A fitted model's guesses for possibly hypothetical materials (not first-principles results)

Task: estimate the ML-HSE06+SOC result for In0.625Ga0.375As0.375P0.625/In0.625Al0.375As0.875P0.125 on In0.875Al0.125As(001) (remark: this method failed a lab check).
Answer: band offset CBM(In0.625Al0.375As0.875P0.125) − CBM(In0.625Ga0.375As0.375P0.625) 0.2 eV